# ML estimates for possibly hypothetical materials (not first-principles results)

We ran ML-r²SCAN+rVV10 shifted to the HSE06 gap on In2ZrI6 (P-3m1, no. 164) and found that its absorption threshold for vertical transitions at α = 1 μm⁻¹ is 1.89 eV.

We ran ML-r²SCAN+rVV10 shifted to the HSE06 gap on Ba2SrB2S6 (C2/m, no. 12) and found that its absorption threshold for vertical transitions at α = 1 μm⁻¹ is 3.56 eV.